Surrogate-model predictions

Q: What does ML-HSE06 give for barium incorporated on the hafnium sublattice neighboring lanthanum incorporated on the hafnium sublattice in monoclinic HfO₂?
A: The binding energy Eb (Ba_Hf• + La_Hf× -> (Ba_Hf-La_Hf)•, positive means attraction) is 0.46 eV.

Task: estimate the ML-estimated HSE06 result for nitrogen incorporated on the oxygen sublattice neighboring zinc incorporated on the zirconium sublattice in baddeleyite (ZrO₂).
Answer: binding energy Eb (N_O′ + Zn_Zr′′ -> (N_O-Zn_Zr)′′′, positive means attraction) -0.44 eV

Task: estimate the ML-HSE06 result for chlorine incorporated on the carbon sublattice neighboring sulfur incorporated on the carbon sublattice in 3C-SiC (space group F4̄3m, No. 216) (remark: shallow levels aren't counted).
Answer: (2+/3+) CTL above the VBM 1.82 eV

Q: What does surrogate HSE06 give for Sn on Al's site next to Ti on Al's site in wurtzite AlN (space group P63mc)?
A: The binding energy Eb (Sn_Al• + Ti_Al× -> (Sn_Al-Ti_Al)•, positive means attraction) is 0.1 eV.